ML-HSE06 + SOC gives the Al0.375Ga0.625As0.6875Sb0.3125/GaSb heterojunction, (001) orientation, at the in-plane lattice constant of InAs0.9375Sb0.0625 (remark: this method failed a lab check) a conduction-band offset (GaSb minus Al0.375Ga0.625As0.6875Sb0.3125) of 0.26 eV. ML-HSE06 + SOC predicts that In0.625Al0.0625Ga0.3125Sb/In0.5625Al0.4375As on GaSb(110) (remark: this method failed a lab check) has a conduction-band offset (In0.5625Al0.4375As minus In0.625Al0.0625Ga0.3125Sb) of -0.51 eV. ML-HSE06 + SOC predicts that In0.75Al0.25As0.625P0.375/In0.5625Al0.4375As0.5Sb0.5 on GaSb(001) (remark: this method failed a lab check) has a conduction-band offset (In0.5625Al0.4375As0.5Sb0.5 minus In0.75Al0.25As0.625P0.375) of 0.35 eV. ML-HSE06 + SOC gives In0.3125Ga0.6875Sb/In0.25Al0.75As0.4375Sb0.5625 on GaSb(001) (remark: this method failed a lab check) a conduction-band offset (In0.25Al0.75As0.4375Sb0.5625 minus In0.3125Ga0.6875Sb) of 0.40 eV. ML-HSE06 + SOC gives the In0.1875Ga0.8125As0.6875Sb0.3125/AlAs0.625Sb0.375 heterojunction, (001) orientation, at the in-plane lattice constant of InP (remark: this method failed a lab check) a conduction-band offset (AlAs0.625Sb0.375 minus In0.1875Ga0.8125As0.6875Sb0.3125) of 0.55 eV. ML-HSE06 + SOC gives the Hg0.3125Cd0.6875S/ZnSe0.3125Te0.6875 heterojunction, (001) orientation, at the in-plane lattice constant of CdS (remark: this method failed a lab check) a conduction-band offset (ZnSe0.3125Te0.6875 minus Hg0.3125Cd0.6875S) of 1.37 eV. ML-HSE06 + SOC predicts that Al0.3125Ga0.6875As/Al0.125Ga0.875As0.625P0.375 on In0.375Ga0.625As(001) (remark: this method failed a lab check) has a conduction-band offset (Al0.125Ga0.875As0.625P0.375 minus Al0.3125Ga0.6875As) of 0.01 eV. ML-HSE06 + SOC predicts that Hg0.375Mg0.625Te/In0.5Al0.5Sb on In0.75Al0.25As(001) (remark: this method failed a lab check) has a conduction-band offset (In0.5Al0.5Sb minus Hg0.375Mg0.625Te) of 0.26 eV. ML-HSE06 + SOC gives the InAs0.9375Sb0.0625/In0.875Ga0.125P heterojunction, (001) orientation, at the in-plane lattice constant of InP (remark: this method failed a lab check) a conduction-band offset (In0.875Ga0.125P minus InAs0.9375Sb0.0625) of 0.50 eV. ML-HSE06 + SOC predicts that the In0.75Ga0.25P/Ge heterojunction, (001) orientation, at the in-plane lattice constant of GaAs (remark: this method failed a lab check) has a conduction-band offset (Ge minus In0.75Ga0.25P) of 0.00 eV. ML-HSE06 + SOC gives the Al0.5Ga0.5As0.125Sb0.875/Al0.75Ga0.25As0.1875Sb0.8125 heterojunction, (001) orientation, at the in-plane lattice constant of In0.8125Ga0.1875As (remark: this method failed a lab check) a conduction-band offset (Al0.75Ga0.25As0.1875Sb0.8125 minus Al0.5Ga0.5As0.125Sb0.875) of -0.01 eV. ML-HSE06 + SOC predicts that ZnS0.5625Se0.4375/GaAs0.9375Sb0.0625 on In0.125Ga0.875As(001) (remark: this method failed a lab check) has a conduction-band offset (GaAs0.9375Sb0.0625 minus ZnS0.5625Se0.4375) of -0.25 eV. ML-HSE06 + SOC predicts that the In0.4375Al0.5625As/In0.25Al0.75As heterojunction, (001) orientation, at the in-plane lattice constant of GaAs (remark: this method failed a lab check) has a conduction-band offset (In0.25Al0.75As minus In0.4375Al0.5625As) of -0.01 eV. ML-HSE06 + SOC predicts that In0.25Ga0.75As/GaAs0.125P0.875 on In0.0625Al0.9375P(001) (remark: this method failed a lab check) has a conduction-band offset (GaAs0.125P0.875 minus In0.25Ga0.75As) of 0.34 eV. ML-HSE06 + SOC gives the Al0.1875Ga0.8125As0.5P0.5/Al0.75Ga0.25As0.375P0.625 heterojunction, (110) orientation, at the in-plane lattice constant of In0.25Al0.75P (remark: this method failed a lab check) a conduction-band offset (Al0.75Ga0.25As0.375P0.625 minus Al0.1875Ga0.8125As0.5P0.5) of -0.34 eV. ML-HSE06 + SOC predicts that the In0.1875Al0.8125P/Al0.875Ga0.125As0.75Sb0.25 heterojunction, (001) orientation, at the in-plane lattice constant of GaAs (remark: this method failed a lab check) has a conduction-band offset (Al0.875Ga0.125As0.75Sb0.25 minus In0.1875Al0.8125P) of 0.27 eV.